Formula & Symmetry & Case & Functional & Result \\
\hline
OZr5Mo4 & P6/mmm & - & ML-DFT-r2SCAN & plasma energy 3.8 eV \\
monoclinic BaK2S5Ti & No. 4 & K–Ti antisite pair, charge: 0 & ML-r2SCAN+rVV10 & site-exchange energy for two neighboring atoms 2.4 eV \\